A fitted model's guesses for possibly hypothetical materials

ML-r²SCAN gives Zr6Ti2Nb2Al3Fe2Ge19 in Fm-3m a plasma energy ħω_p (r2SCAN) of 2.1 eV.
ML-r²SCAN predicts that ordered In0.5Ga3.5Sn in Cmmm has an intraband plasma frequency of 6.7 eV.
ML-r²SCAN gives CaLaAg2 in Amm2 an intraband plasma frequency of 3.5 eV.
ML-r²SCAN gives La2Ce8P in Amm2 an intraband plasma frequency of 1.7 eV.
ML-r²SCAN predicts that Sr2FeGe3 in Imm2 has an intraband plasma frequency of 2.0 eV.
ML-r²SCAN predicts that Pd6Au5Al in Immm has an intraband plasma frequency of 5.5 eV.
ML-r²SCAN predicts that WB2C2 in P-6m2 has an intraband plasma frequency of 2.7 eV.
ML-r2SCAN, from the Fermi surface gives Sr2Ta15O32 in R-3 a mean plasma frequency of 0.6 eV.
ML-r²SCAN predicts that Ga3NiIn in Fmmm has an intraband plasma frequency of 6.1 eV.
ML-r²SCAN gives BaCeAl3Zn in P-62m an intraband plasma frequency of 2.2 eV.
ML-r2SCAN+rVV10, from the Fermi surface gives Cs2Au3 in R-3m a mean plasma frequency of 3.3 eV.
ML-r²SCAN predicts that Ca2AgZn7 in P-4m2 has an intraband plasma frequency of 6.4 eV.
ML-r²SCAN predicts that Mg6Ni2Ge3Ir2 in Cm has an intraband plasma frequency of 3.9 eV.
ML-r²SCAN gives Ba6NiPd in P-31c an intraband plasma frequency of 1.6 eV.
ML-r²SCAN gives Sr3PdIn3Si2 in P-62m an intraband plasma frequency of 3.1 eV.
ML-r2SCAN, from the Fermi surface gives ZrUCu3C17 in R-3m a mean plasma frequency of 2.7 eV.